Estimated by a model fitted to DFT

When P6/mmm HfB2(0001) on Cmcm CrB(021) is calculated with ML-estimated r2SCAN+rVV10, the work of separation per unit area is 7.02 J/m2.

We ran ML-estimated r2SCAN+rVV10 on Ce(111) on CoO-ended PtCoO2(01−11) (delafossite structure) (remark: this method has passed no lab check, and failed one on pairs that react) and found that its interface separation energy is 4.05 J/m2.

We ran ML-estimated r2SCAN+rVV10 on P63mc Ru7B3(10-10) on P-3m1 Ta2C(01-11) and found that its work of separation per unit area is 5.2 J/m2.

We ran ML-estimated r2SCAN+rVV10 on P42/mnm IrO2(100) on Pm-3m ThRh3(100) and found that its work of separation per unit area is 3.4 J/m2.

When Pnma MoO3(100) on I4/mmm KrF2(101) is calculated with ML-estimated r2SCAN+rVV10, the work of separation per unit area is 0.14 J/m2.

We ran ML-estimated r2SCAN+rVV10 on Sc(0001) on Ti-ended Ti5Si3(0001) (Mn5Si3 structure) (remark: this method has passed no lab check, and failed one on pairs that react) and found that its interface separation energy is 2.85 J/m2.

We ran ML-estimated r2SCAN+rVV10 on Pm-3m ZrRh3(111) on Fd-3m LaMg2(111) and found that its work of separation per unit area is 3.37 J/m2.

We ran ML-estimated r2SCAN+rVV10 on Pb (110)/KErS$_2$ (0001) (remark: this method failed a lab check: work of separation) and found that its work of separation per unit area is 0.23 J/m2.

When Si$_2$N$_2$O (010)/NiTiO$_3$ (0001) is calculated with ML-estimated r2SCAN+rVV10, the work of separation per unit area is 2.18 J/m2.

When the Fe (110)–MoB (110) interface is calculated with ML-estimated r2SCAN+rVV10 (remark: this method has passed no lab check, and failed one on pairs that react), the interface separation energy is 4.38 J/m2.

When Ba$_3$As$_{14}$ (010)/B (11$\bar{2}$0) is calculated with ML-estimated r2SCAN+rVV10, the work of separation per unit area is 1.46 J/m2.

We ran ML-estimated r2SCAN+rVV10 on P63/mmc BaAgP(10-10) on Fd-3m Ge(100) and found that its work of separation per unit area is 1.39 J/m2.

We ran ML-estimated r2SCAN+rVV10 on Nb$_3$Ge (100)/Gd$_2$BiO$_2$ (001) and found that its work of separation per unit area is 2.95 J/m2.

When Cd$_2$GeAs$_4$ (100)/Sb$_2$Te$_3$ (0001) is calculated with ML-estimated r2SCAN+rVV10, the work of separation per unit area is 0.39 J/m2.

When P6/mmm YGa2(10-11) on F-43m GaAs(110) is calculated with ML-estimated r2SCAN+rVV10 (remark: this method failed a lab check: work of separation), the work of separation per unit area is 1.52 J/m2.

When AgCl (100)/SrMg$_2$Sb$_2$ (0001) is calculated with ML-estimated r2SCAN+rVV10, the work of separation per unit area is 1.03 J/m2.

When Ti$_5$Si$_3$ (0001)/Cr (111) is calculated with ML-estimated r2SCAN+rVV10, the work of separation per unit area is 4.04 J/m2.

When Nb$_3$S$_4$ (11$\bar{2}$0)/Nb (100) is calculated with ML-estimated r2SCAN+rVV10, the work of separation per unit area is 2.49 J/m2.

When Im-3m Fe(110) on R-3 BaSnF6(10-10) is calculated with ML-estimated r2SCAN+rVV10 (remark: this method failed a lab check: work of separation), the work of separation per unit area is 0.51 J/m2.

When the Al (001)–Al-terminated Ti$_3$AlC$_2$ (0001) interface is calculated with ML-estimated r2SCAN+rVV10 (remark: this method has passed no lab check, and failed one on pairs that react), the interface separation energy is 2.26 J/m2.

We ran ML-estimated r2SCAN+rVV10 on ScTe (10$\bar{1}$0)/Ni$_3$N (0001) and found that its work of separation per unit area is 1.72 J/m2.

When ScRh$_3$ (110)/Sr$_3$V$_2$O$_8$ (01$\bar{1}$2) is calculated with ML-estimated r2SCAN+rVV10 (remark: this method failed a lab check: work of separation), the work of separation per unit area is 1.54 J/m2.

We ran ML-estimated r2SCAN+rVV10 on ZnTe (110)/LiI (110) and found that its work of separation per unit area is 0.53 J/m2.

We ran ML-estimated r2SCAN+rVV10 on P63/mmc Cr2AlC(10-10) on P4mm BaTiO3(110) (remark: this method failed a lab check: work of separation) and found that its work of separation per unit area is 1.2 J/m2.

We ran ML-estimated r2SCAN+rVV10 on Ag (111)/V$_3$Ge (100) and found that its work of separation per unit area is 2.37 J/m2.

When Ta$_2$C (01$\bar{1}$1)/RuO$_2$ (101) is calculated with ML-estimated r2SCAN+rVV10, the work of separation per unit area is 3.79 J/m2.

When ZnAl$_2$O$_4$ (111)/Cu$_2$CdSnS$_4$ (103) is calculated with ML-estimated r2SCAN+rVV10, the work of separation per unit area is 1.9 J/m2.

When IrGe$_4$ (0001)/hexagonal GaN (0001)A is calculated with ML-estimated r2SCAN+rVV10 (remark: this method failed a lab check: work of separation), the work of separation per unit area is 3.31 J/m2.

When B$_6$As (10$\bar{1}$1)/cubic ZnS (110) is calculated with ML-estimated r2SCAN+rVV10, the work of separation per unit area is 2.04 J/m2.

We ran ML-estimated r2SCAN+rVV10 on Fm-3m Pt(110) on I4/mcm Zr2Si(101) and found that its work of separation per unit area is 5.74 J/m2.

When hexagonal C (0001)/V$_6$C$_5$ (0001) is calculated with ML-estimated r2SCAN+rVV10, the work of separation per unit area is 0.38 J/m2.

When Rb$_2$Se (111)/AlF$_3$ (0001) is calculated with ML-estimated r2SCAN+rVV10, the work of separation per unit area is 0.84 J/m2.